Estimated by a model fitted to DFT

compound, theory, remark, result
NiSi₂(111)/YAg(111) junction, surrogate r²SCAN+rVV10, -, work of separation per unit area 2.52 J/m²
Pm-3n Nb3Pt(111) on P-3m1 SrZn2P2(0001), surrogate r²SCAN+rVV10, this method failed a lab check: work of separation, work of separation per unit area 3.02 J/m²
Mo₅Si₃(101)/AlN(11-20) junction, surrogate r²SCAN+rVV10, this method failed a lab check: work of separation, work of separation per unit area 2.69 J/m²
BaAg₅(0001)/TlAgTe(001) junction, surrogate r²SCAN+rVV10, this method failed a lab check: work of separation, work of separation per unit area 1.2 J/m²
P42/mnm TaO2(100) on P63/mmc Sm(0001), surrogate r²SCAN+rVV10, -, work of separation per unit area 2.32 J/m²
Fd-3m LuRh2(100) on P63/mcm Nb5N6(10-10), surrogate r²SCAN+rVV10, -, work of separation per unit area 4.19 J/m²
Hf₂Ge(112)/Zr₂Ni(110) junction, surrogate r²SCAN+rVV10, -, work of separation per unit area 4.21 J/m²
LiPb(11-20)/MgI₂(0001) junction, surrogate r²SCAN+rVV10, this method failed a lab check: work of separation, work of separation per unit area 0.21 J/m²
V₂C(110)/TiGa₃(112) junction, surrogate r²SCAN+rVV10, -, work of separation per unit area 3.87 J/m²
CuZn(110) bonded to W₂B(101) (CuAl2 type), surrogate r²SCAN+rVV10, "this method has passed no lab check, and failed one on pairs that react", interface separation energy 3.7 J/m²
Ta₃Al₂C(100)/Mo₃Si(110) junction, surrogate r²SCAN+rVV10, -, work of separation per unit area 5.05 J/m²
V₂B₃(010)/Nb₃Sn(110) junction, surrogate r²SCAN+rVV10, -, work of separation per unit area 5.12 J/m²